Estimated by a model fitted to DFT

We ran surrogate r²SCAN+rVV10 on Na<sub>3</sub>As(10-10) covered by YCo<sub>5</sub>(0001) (remark: this method failed a lab check: work of separation) and found that its work of separation is 1.9 J/m².
We ran surrogate r²SCAN+rVV10 on Ho(0001) covered by CaAg(010) and found that its work of separation is 1.5 J/m².